Surrogate-model predictions

Q: What does ML-r2SCAN+rVV10 give for P63/mmc Pt2B(10-10) deposited on Im-3m Ta(110)?
A: The work of interfacial separation is 4.97 J m⁻².

Q: What does ML-r2SCAN+rVV10 give for P-3m1 PtSe2(0001) on Fm-3m Th(111)?
A: The work of interfacial separation is 2.27 J m⁻².

Task: estimate the ML-r2SCAN+rVV10 result for P4/mmm TiAl(001) deposited on P63/mmc Hf(10-10).
Answer: work of interfacial separation 3.95 J m⁻²

Q: What does ML-r2SCAN+rVV10 give for Pnnm PtGe2(101) deposited on Im-3m Cr(100)?
A: The work of interfacial separation is 2.81 J m⁻².

Q: What does ML-r2SCAN+rVV10 give for Pnma Co2Si(101) deposited on Cmmm Ta5B6(010)?
A: The work of interfacial separation is 6.11 J m⁻².

Task: estimate the ML-r2SCAN+rVV10 result for Fm-3m BaS(100) deposited on Pnma BaBr2(100).
Answer: work of interfacial separation 0.29 J m⁻²

Q: What does ML-r2SCAN+rVV10 give for Pnma NiGe(011) deposited on P21/m NbSe3(10-1)?
A: The work of interfacial separation is 0.68 J m⁻².

Task: estimate the ML-r2SCAN+rVV10 result for Fd-3m ZrMo2(111) deposited on I4/mmm TiAl3(101).
Answer: work of interfacial separation 4.35 J m⁻²

Q: What does ML-r2SCAN+rVV10 give for I4/mmm In(110) deposited on I4/m Nb5Te4(100)?
A: The work of interfacial separation is 0.7 J m⁻².

Task: estimate the ML-r2SCAN+rVV10 result for P-421c Pd4S(100) deposited on I4/mmm HfH2(112).
Answer: work of interfacial separation 3.94 J m⁻²

Q: What does ML-r2SCAN+rVV10 give for P-6m2 LiPd(0001) deposited on P63/mmc TaS2(0001)?
A: The work of interfacial separation is 2.82 J m⁻².

Task: estimate the ML-r2SCAN+rVV10 result for Fm-3m TiN(100) deposited on P-4m2 InGaP2(100) [zincblende (110)] (remark: this method failed a lab check: work of separation).
Answer: work of interfacial separation 0.89 J m⁻²

Q: What does ML-r2SCAN+rVV10 give for Fm-3m SrTe(100) deposited on Fm-3m RbI(100)?
A: The work of interfacial separation is 0.19 J m⁻².

Q: What does ML-r2SCAN+rVV10 give for In(101) on Si-ended RuSi(111) (caesium chloride structure) (remark: this method has passed no lab check, and failed one on pairs that react)?
A: The work of separation (WoS) is 1.6 J m⁻².

Task: estimate the ML-r2SCAN+rVV10 result for Pmc21 AlInN2(010) [wurtzite (10-10)] deposited on Pnma CaTiO3(010).
Answer: work of interfacial separation 1.52 J m⁻²

Task: estimate the ML-r2SCAN+rVV10 result for Cmcm YSi(010) deposited on R-3m CuAlO2(01-12) (remark: this method failed a lab check: work of separation).
Answer: work of interfacial separation 1.16 J m⁻²

Task: estimate the ML-r2SCAN+rVV10 result for I-42d AgInTe2(110) deposited on F-43m ZnS(110).
Answer: work of interfacial separation 0.29 J m⁻²

Task: estimate the ML-r2SCAN+rVV10 result for P-62m TaN(10-11) deposited on R-3m RbNdO2(10-14) (remark: this method failed a lab check: work of separation).
Answer: work of interfacial separation 1.11 J m⁻²

Task: estimate the ML-r2SCAN+rVV10 result for Fm-3m Rb2PbCl6(111) deposited on I41/amd CaCrO4(100).
Answer: work of interfacial separation 0.42 J m⁻²

Task: estimate the ML-r2SCAN+rVV10 result for P-6m2 ZrTe(10-11) deposited on Fm-3m Co2MnGa(111).
Answer: work of interfacial separation 3.44 J m⁻²

Task: estimate the ML-r2SCAN+rVV10 result for P6/mmm HfB2(0001) on Pm-3m TlBr(110) (remark: this method failed a lab check: work of separation).
Answer: work of interfacial separation 1.72 J m⁻²

Q: What does ML-r2SCAN+rVV10 give for Pbcn FeAl3Si2(100) on P213 CoSi(100)?
A: The work of interfacial separation is 2.66 J m⁻².

Task: estimate the ML-r2SCAN+rVV10 result for R-3m PtCoO2(0001) on Im-3m Li(110).
Answer: work of interfacial separation 5.03 J m⁻²

Q: What does ML-r2SCAN+rVV10 give for Fm-3m Ir(111) deposited on I-42d AgInSe2(103) (remark: this method failed a lab check: work of separation)?
A: The work of interfacial separation is 2.09 J m⁻².